Rough figures, taken from calculations and perturbed at random

According to approximate hybrid DFT (HSE06), the complex formed by a S-for-C substitution and a F interstitial defect (S_C–F_i) in 4H-silicon carbide has a binding energy (S_C^• + F_i′ ⇌ (S_C–F_i)^×, > 0 is attractive) of 0.87 eV. At the approximate hybrid DFT (HSE06) level, the complex formed by a C-for-B substitution and a H interstitial defect (C_B–H_i) in c-boron nitride shows a binding energy (E_F at the VBM, > 0 is attractive) of -0.39 eV. According to approximate hybrid DFT (HSE06), the complex formed by a Zr-for-Hf substitution and an O interstitial (Zr_Hf–O_i) in monoclinic hafnium oxide [P21/c, No. 14] has a trap level E_t − E_v (2+/0) of 1.09 eV. At the approximate hybrid DFT (HSE06) level, the complex formed by a Hf-for-In substitution and a vacant Ga site (HfIn–VGa) in IGZO (InGaZnO4) [P2/m, No. 10] (ordered alloy phase) (remark: the host may rearrange around Hf_In–v_Ga(+1); Hf_In–v_Ga can rearrange into a lower defect; the host may rearrange around v_Ga(0); v_Ga can rearrange into a lower defect) shows a binding energy (Hf_In^• + Vac_Ga^× ⇌ (Hf_In–Vac_Ga)^•, > 0 is attractive) of 0.75 eV. According to approximate DFT (r2SCAN), Hf hopping between interstitial positions in bixbyite indium oxide [Ia-3, No. 206] (q = +4) (remark: In r2SCAN a form with the displaced host atom further from the guest, or the host further rearranged, lies up to 0.9 eV below the lowest compact form) has a migration barrier in all three dimensions of 1.7 eV. At the approximate hybrid DFT (HSE06) level, the complex formed by a S-for-O substitution and a F interstitial defect (S_O–F_i) in alpha-quartz silica [P3221, No. 154] (remark: F_i can rearrange into a lower defect) shows a binding energy (S_O^× + F_i^× ⇌ (S_O–F_i)^×, > 0 is attractive) of 2.17 eV. According to approximate hybrid DFT (HSE06), an O-for-N substitution (ON) in wurtzite aluminum nitride has a trap level E_t − E_v (+/-) of 5.2 eV. At the approximate hybrid DFT (HSE06) level, Ta hopping between interstitial positions in β-gallium oxide [C2/m, No. 12] (q = +3) (remark: In r2SCAN a form with the displaced host atom further from the guest, or the host further rearranged, lies up to 0.5 eV below the lowest compact form) shows a migration energy (E_m) parallel to [0 0 1] of 1.27 eV. According to approximate hybrid DFT (HSE06), the complex formed by a Si-for-Al substitution and a vacant Al site (SiAl–VAl) in α-alumina [R-3c, No. 167] (remark: Si_Al–v_Al can rearrange into a lower defect; v_Al can rearrange into a lower defect) has a binding energy (Si_Al^• + Vac_Al′ ⇌ (Si_Al–Vac_Al)^×, > 0 is attractive) of 0.83 eV. At the approximate hybrid DFT (HSE06) level, the complex formed by an Al-for-Si substitution and a Mg-for-Si substitution (AlSi–MgSi) in beta-silicon nitride shows a trap level E_t − E_v (2-/3-) of 2.75 eV. At the approximate hybrid DFT (HSE06) level, the complex formed by an Al-for-Zr substitution and a N-for-O substitution (AlZr–NO) in HZO (HfZrO4) [Pc, No. 7] (ordered alloy phase) (remark: the host may rearrange around Al_Zr–N_O(+4); the host may rearrange around Al_Zr(+1); the host may rearrange around N_O(+7); N_O(+7) may not be converged) shows a binding energy (Fermi level at the host's own trapped hole's level, > 0 is attractive) of 1.9 eV. According to approximate hybrid DFT (HSE06), F on O's site next to Sr on La's site in rhombohedral LaAlO3 [R-3c] has a binding energy (E_F at the CBM, > 0 is attractive) of 0.02 eV. According to approximate hybrid DFT (HSE06), the complex formed by Bi on a lattice site and Sb on a lattice site (BiSi–SbSi) in diamond cubic silicon has a binding energy (Bi_Si^× + Sb_Si^• + e⁻ ⇌ (Bi_Si–Sb_Si)^×, > 0 is attractive) of 0.27 eV. According to approximate hybrid DFT (HSE06), the complex formed by a Hf-for-Zr substitution and an Y-for-Zr substitution (HfZr–YZr) in monoclinic zirconia [P21/c, No. 14] (remark: the host may rearrange around Y_Zr(+1)) has a binding energy (Hf_Zr^× + Y_Zr^• ⇌ (Hf_Zr–Y_Zr)^•, > 0 is attractive) of -0.07 eV. At the approximate hybrid DFT (HSE06) level, the complex formed by a F-for-S substitution and a vacant Mo site (FS–VMo) in 2H-molybdenum disulfide [P63/mmc, No. 194] shows a trap level E_t − E_v (0/-) of -0.12 eV. According to approximate hybrid DFT (HSE06), Al on Si's site next to N on O's site in Si2N2O [Cmc21] has a binding energy (neutral defects, > 0 is attractive) of 0.57 eV. At the approximate hybrid DFT (HSE06) level, the complex formed by a Hf-for-La substitution and a N-for-O substitution (HfLa–NO) in A-type lanthanum oxide (remark: the host may rearrange around N_O(+2)) shows a binding energy (Hf_La^• + N_O^•• ⇌ (Hf_La–N_O)^•••, > 0 is attractive) of 0.68 eV. According to approximate hybrid DFT (HSE06), Al hopping between interstitial positions in diamond-cubic carbon [Fd-3m, No. 227] (q = +3) has a migration barrier in all three dimensions of 1.78 eV. At the approximate hybrid DFT (HSE06) level, Mn hopping between interstitial positions in rutile germanium dioxide [P42/mnm, No. 136] (q = +1, unpaired electrons: 4) (remark: At the lowest form or the saddle a carrier is only weakly bound, and spreads over much of the supercell) shows a migration energy (E_m) parallel to [0 0 1] of 1.03 eV. At the approximate hybrid DFT (HSE06) level, a vacant Mg site (VMg) in magnesium oxide (MgO) [Fm-3m, No. 225] shows a trap level E_t − E_v (0/-) of 0.85 eV. According to approximate hybrid DFT (HSE06), B on Ga's site next to interstitial F in wurtzite GaN [P63mc] (remark: B_Ga–F_i can rearrange into a lower defect) has a trap level E_t − E_v (0/-) of 1.76 eV. According to approximate hybrid DFT (HSE06), the complex formed by a F-for-O substitution and a N-for-O substitution (FO–NO) in zircon (ZrSiO4) has a binding energy (F_O^• + N_O^× ⇌ (F_O–N_O)^•, > 0 is attractive) of 0.12 eV. At the approximate hybrid DFT (HSE06) level, a Zn-for-Sn substitution (ZnSn) in rutile tin dioxide [P42/mnm, No. 136] (remark: the host may rearrange around Zn_Sn(+2)) shows a trap depth E_c − E_t (2+/+) of 2.46 eV.